InAs/a-Ti0.6Ga0.4O1.31N0.33 interface
functional: ML-r2SCAN with hybrid band edges
remark: a learned potential made the glass; this method failed a lab check
conduction band discontinuity ΔE_c (positive if higher in Ti0.6Ga0.4O1.31N0.33): 1.99 eV

amorphous Si0.56Zr0.31P0.13O2.06
functional: ML-r2SCAN+rVV10
remark: a learned potential made the glass
E: 69 GPa

Ca47TiSn16O16 in I4/mmm
functional: ML-hybrid DFT (HSE06)
predicted band gap E_g: 0.36 eV

MgCd3O4 in P-43m, interstitial Ni, in the growth that favours it most
functional: ML-r2SCAN with HSE06 band edges
remark: further charges may be stable
defect formation energy with E_F halfway between the VBM and CBM: -0.07 eV

monolayer PtS2 on Bi(01-12)
functional: ML-r2SCAN+rVV10 with HSE06 band edges
remark: this method failed a lab check
n-type Schottky barrier height: 0.65 eV

MnBe2AlS4 in I-42m, (101) surface
functional: ML-DFT (r2SCAN)
surface energy per unit area: 0.67 J m⁻²

I4/mmm TiAl3(112) on F-43m InSb(100)
functional: ML-r2SCAN+rVV10
remark: this method failed a lab check
separation work: 1.57 J m⁻²

TlSm(TeO3)2 in Pnma
functional: ML-DFT (r2SCAN)
CBM effective mass: 1.02 m_0